Surrogate-model predictions (not calculations)

Formula  Functional  Remark  Hole barrier from the first layer into the second [eV]
InGaN (In content 12.5%)/InAlN (In content 25%) heterojunction grown on In0.125Ga0.875N(10−10)  ML-HSE06+SOC  this method failed a lab check  0.3
InAs/In0.5Al0.1875Ga0.3125As0.8125Sb0.1875 heterojunction grown on InP(001)  ML-HSE06+SOC  this method failed a lab check  0.0
AlP/In0.625Ga0.375As0.4375Sb0.5625 heterojunction grown on GaSb(001)  ML-HSE06+SOC  this method failed a lab check  -0.9
MgZnO (Mg content 31.25%)/AlGaN (Al content 81.25%) heterojunction grown on Al0.1875Ga0.8125N(0001)  ML-HSE06+SOC  this method failed a lab check  0.4
InGaAs (In content 87.5%)/InAlAs (In content 56.25%) heterojunction grown on InP(001)  ML-HSE06+SOC  this method failed a lab check  0.3
Hg0.375Cd0.25Mg0.375S/InGaP (In content 50%) heterojunction grown on InP(001)  ML-HSE06+SOC  this method failed a lab check  -0.9
ZnSSe (Se content 75%)/InAlAs (In content 81.25%) heterojunction grown on GaAs(001)  ML-HSE06+SOC  this method failed a lab check  -1.2
ZnCdSe (Zn content 18.75%)/InAsP (P content 87.5%) heterojunction grown on AlAs0.25Sb0.75(110)  ML-HSE06+SOC  this method failed a lab check  -0.5
AlGaAs (Al content 81.25%)/Ge heterojunction grown on GaAs(001)  ML-HSE06+SOC  this method failed a lab check  -1.1
MgS0.4375Se0.375Te0.1875/MgSeTe (Te content 6.25%) heterojunction grown on MgSe0.9375Te0.0625(001)  ML-HSE06+SOC  this method failed a lab check  0.2
GaAsP (P content 25%)/AlAs heterojunction grown on In0.32Ga0.68As(110)  ML-HSE06+SOC  this method failed a lab check  0.5
In0.25Al0.125Ga0.625As/GaAs heterojunction grown on GaAs(001)  ML-HSE06+SOC  this method failed a lab check  0.0
InAsP (P content 37.5%)/In0.3125Al0.25Ga0.4375As heterojunction grown on InP(001)  ML-HSE06+SOC  this method failed a lab check  0.0
Al0.25Ga0.75As0.125Sb0.875/In0.3125Ga0.6875As0.25Sb0.75 heterojunction grown on GaAs0.3125Sb0.6875(001)  ML-HSE06+SOC  this method failed a lab check  -0.1
In0.1875Al0.0625Ga0.75As/In0.25Al0.75As0.25P0.75 on GaAs(001)  ML-HSE06+SOC  this method failed a lab check  0.8
In0.0625Ga0.9375P0.1875Sb0.8125/Hg0.375Cd0.625S0.3125Te0.6875 heterojunction grown on CdTe(001)  ML-HSE06+SOC  this method failed a lab check  0.7
In0.25Al0.5625Ga0.1875N/In0.1875Al0.3125Ga0.5N heterojunction grown on GaN(0001)  ML-HSE06+SOC  this method failed a lab check  -0.1
Si0.0625Ge0.9375/Si0.65625Ge0.34375 on Si(001)  ML-HSE06+SOC  this method failed a lab check  0.6
SiGe (Ge content 71.875%)/Si0.90625Ge0.0625Sn0.03125 heterojunction grown on Si0.75Ge0.25(001)  ML-HSE06+SOC  this method failed a lab check  0.5
InAsP (P content 50%)/InGaAs (In content 50%) heterojunction grown on GaSb(001)  ML-HSE06+SOC  this method failed a lab check  -0.3
InAlP (In content 75%)/AlAsSb (Sb content 18.75%) heterojunction grown on InP(001)  ML-HSE06+SOC  this method failed a lab check  -0.3
Hg0.5Zn0.125Mg0.375S0.375Se0.5Te0.125/In0.3125Ga0.6875As0.25P0.75 heterojunction grown on GaAs(001)  ML-HSE06+SOC  this method failed a lab check  -0.2
GaSb/In0.1875Al0.625Ga0.1875Sb heterojunction grown on GaSb(001)  ML-HSE06+SOC  this method failed a lab check  0.2
HgMgSe (Hg content 6.25%)/In0.4375Ga0.5625As0.5625P0.4375 heterojunction grown on GaSb(110)  ML-HSE06+SOC  this method failed a lab check  -1.5